Si22B5.5Sr5.1Al4O63.4 glass was studied in ML-r²SCAN (remark: a learned potential made the glass), where its static dielectric constant equals 5.5. Within ML-r²SCAN, the point defect Vac_Ta^0 in Ga3 Ge2 O14 Sr3 Ta1 in P321 (μ_Ta at the Ta-rich limit) is found to have a formation energy of 16.2 eV. Within ML-HSE06, Fe2 Ge4 O7 Se7 Sr4 in P21212 is found to have an electronic permittivity of 4.4. Within ML-r2SCAN+rVV10, a neutral Te vacancy in CuTe in Fm-3m (Te-rich) is found to have a formation energy of 1.1 eV. The (001) surface of Mg4O3Se in Pmn21 was studied in ML-r2SCAN+rVV10, where its surface energy equals 1.2 J/m². Within ML-r2SCAN+rVV10, Cs2 S1 Se1 in P21/c is found to have a bulk modulus of 15 GPa. Within ML-r2SCAN+rVV10, amorphous Ge50P14Ta12Te24 (remark: a learned potential made the glass) is found to have a density of 6.0 g/cm³. Within ML-r²SCAN, K2NiTe2 in Immm is found to have a shear modulus of 13 GPa. Within ML-r²SCAN, Cu1 F6 Rh1 Zn1 in P42nm is found to have a formation energy of -1.9 eV per atom. Within ML-r2SCAN+rVV10, TaRhTe4 (2L) (remark: this method failed a lab check) is found to have a work of separation of 0.36 J/m². Within ML-r2SCAN+U, Fe1 Li2 O6 Pu1 in P42/nmc (remark: without LO-TO splitting) is found to have a highest zone-center phonon frequency of 748 cm⁻¹. Tl3Be on an a-HfO2 substrate was studied in ML-r²SCAN (remark: a learned potential made the glass; this method failed a lab check), where its effective work function equals 3.6 eV.